Machine-learning estimates, not calculations

K3P(10-10)/TiS2(0001)
functional: ML-predicted r2SCAN+rVV10
interface separation energy: 0.79 J/m^2

Y2C(0001)/MnAs(10-10)
functional: ML-predicted r2SCAN+rVV10
interface separation energy: 2.33 J/m^2

Ni(100)/SrSn(010)
functional: ML-predicted r2SCAN+rVV10
interface separation energy: 1.86 J/m^2

P4/mmm FePt(001) on Pnma CoB(210)
functional: ML-predicted r2SCAN+rVV10
interface separation energy: 4.63 J/m^2

Pnma HfSi(210) on Cmcm HfSi2(010)
functional: ML-predicted r2SCAN+rVV10
interface separation energy: 3.25 J/m^2

NdSb(100)/GeAsSe(001)
functional: ML-predicted r2SCAN+rVV10
remark: this method failed a lab check: work of separation
interface separation energy: 0.51 J/m^2

CoSn(10-10)/Ho(0001)
functional: ML-predicted r2SCAN+rVV10
interface separation energy: 3.34 J/m^2

Bi4Se3(0001)/Nb3Te4(10-10)
functional: ML-predicted r2SCAN+rVV10
interface separation energy: 0.8 J/m^2

Mo(100)/LiF(100)
functional: ML-predicted r2SCAN+rVV10
remark: this method failed a lab check: work of separation
interface separation energy: 0.65 J/m^2

Fm-3m GeTe(100) on I-42d MgSiAs2(101)
functional: ML-predicted r2SCAN+rVV10
interface separation energy: 0.8 J/m^2

Sn(100)/BaSiF6(11-20)
functional: ML-predicted r2SCAN+rVV10
remark: this method failed a lab check: work of separation
interface separation energy: 0.27 J/m^2

BaMoO4(001)/ZnAl2O4(110)
functional: ML-predicted r2SCAN+rVV10
interface separation energy: 0.92 J/m^2

Pm-3m YZn(100) on Fm-3m TiC(100)
functional: ML-predicted r2SCAN+rVV10
interface separation energy: 2.68 J/m^2

Cmcm ScGe(001) on Pca21 HfO2(100)
functional: ML-predicted r2SCAN+rVV10
remark: this method failed a lab check: work of separation
interface separation energy: 1.73 J/m^2

VFeSb(110)/ThCl4(101)
functional: ML-predicted r2SCAN+rVV10
interface separation energy: 0.75 J/m^2

P63/mmc Co(10-10) on Fm-3m Al(110)
functional: ML-predicted r2SCAN+rVV10
interface separation energy: 4.24 J/m^2

Fm-3m LaS(100) on F-43m BeS(100)
functional: ML-predicted r2SCAN+rVV10
remark: this method failed a lab check: work of separation
interface separation energy: 1.29 J/m^2

W5Si3(101)/Mo5Ge3(110)
functional: ML-predicted r2SCAN+rVV10
interface separation energy: 4.46 J/m^2

SrF2(110)/K2PtCl6(110)
functional: ML-predicted r2SCAN+rVV10
interface separation energy: 0.2 J/m^2

CoAl2O4(111)/LaGaO3(110)
functional: ML-predicted r2SCAN+rVV10
interface separation energy: 2.8 J/m^2

HoTl(100)/HfH2(101)
functional: ML-predicted r2SCAN+rVV10
interface separation energy: 2.14 J/m^2

CuAu3(100)/Ti(10-10)
functional: ML-predicted r2SCAN+rVV10
interface separation energy: 4.09 J/m^2

Pd7Se2(10-1)/Mo2B(101)
functional: ML-predicted r2SCAN+rVV10
interface separation energy: 4.19 J/m^2

TiRe(110)/NdMg2(111)
functional: ML-predicted r2SCAN+rVV10
interface separation energy: 2.99 J/m^2